ML-DFT-r2SCAN gives a stack with a mixed oxide of barium (75%) and mercury (25%) between amorphous SiO₂ and amorphous HfO₂ (remark: a learned potential made the glass; this method failed a lab check; the HfO2 is largely crystalline) a Vth change of -1.318 V. ML-r2SCAN with HSE06 band edges gives the Zr₅Si₃/AlN(101̄0) contact (remark: this method failed a lab check) a Schottky barrier to the conduction band of 2.38 eV.